These calculated values have been blurred a little, so none is exact.

Method: approximate hybrid DFT (HSE06); property: impurity energy at the interface relative to the Si interior; structure: F_i at the Si$_{0.75}$Ge$_{0.25}$/Si(110) heterointerface (areal density 1.19 × 10¹⁴ cm⁻²) (remark: the alloy is an ordered stand-in); value: 0.0 eV.
The approximate DFT (r2SCAN) functional places the metastable acceptor ionization energy (0/1-) for a calcium atom occupying a gallium lattice site neighboring a calcium atom occupying a gallium lattice site in GaN at about 0.21 eV.
[approximate DFT (r2SCAN)] The E$_{rel}$ (lowest found at r = 4.87 Å, q = +1, zero at the nearest pair) for F on O's site next to Sn on Hf's site in monoclinic HfO2 (P21/c) is -0.13 eV.
The E$_{b}$ (neutral pair from neutral constituents, positive = bound) that approximate hybrid DFT (HSE06) assigns to a gallium–antimony divacancy in GaSb (remark: v_Sb can rearrange into a lower defect) is 2.4 eV.
[approximate r2SCAN+rVV10 with HSE06 band edges] The band offset CBM(NaH) − CBM(SrTe) for Fm-3m NaH(100) on a Fm-3m SrTe(100) substrate is about 1.33 eV.
The approximate PBE0 functional places the E$_{b}$ (Al$_{\mathrm{Sc}}^{0}$ + Mg$_{\mathrm{Sc}}^{0}$ → (Al$_{\mathrm{Sc}}$–Mg$_{\mathrm{Sc}}$)$^{0}$, positive = bound) for an aluminum atom occupying a scandium lattice site neighboring a magnesium atom occupying a scandium lattice site in C-type Sc$_{2}$O$_{3}$ at 0.12 eV.
At the approximate hybrid DFT (HSE06) level, the E$_{b}$ (neutral pair from neutral constituents, positive = bound) for a gallium atom occupying a germanium lattice site neighboring a silicon atom occupying a germanium lattice site in rutile GeO$_{2}$ (P4$_{2}$/mnm, #136) is 0.20 eV.
Modelling Tc-doped hcp-Co at 400 K with approximate DFT (r2SCAN), one finds that the free energy of solute segregation to grain boundaries is about -0.44 eV.
For the impurity energy at the interface relative to the Ge interior of the Na interstitial at the interface between Ge and the Si(001) substrate (areal density 1.69 × 10¹⁴ cm⁻²), approximate hybrid DFT (HSE06) yields -0.09 eV.
Within approximate r2SCAN+rVV10 with HSE06 band edges, the band offset CBM(CaSc$_{2}$O$_{4}$) − CBM(Hf$_{2}$N$_{2}$S) for Pnma CaSc2O4(100) on P-3m1 Hf2N2S(0001) comes to about 2.06 eV.
Approximate r2SCAN+rVV10 with HSE06 band edges | Pna2$_{1}$ CdP$_{2}$(100) on a Pbcn Rh$_{2}$O$_{3}$(100) substrate | band offset VBM(CdP$_{2}$) − VBM(Rh$_{2}$O$_{3}$) | about -0.49 eV
The Φ$_{Bn}$ that approximate r2SCAN+rVV10 with HSE06 band edges assigns to a Pnma Ni$_{2}$Si(001) contact to Ia-3 In$_{2}$O$_{3}$(110) (remark: this method failed a lab check: a barrier's change between two metals on one substrate) is about -0.46 eV.
